Surrogate-model predictions

According to ML-estimated r2SCAN+rVV10, Pm-3m LaZn(110) on Pnma GdAlO3(100) (remark: this method failed a lab check: work of separation) has a work of separation W_sep of 1.7 J/m^2.
According to ML-estimated r2SCAN+rVV10, tetragonal FePt(101)/β-WP₂(021) has a work of separation W_sep of 2.45 J/m^2.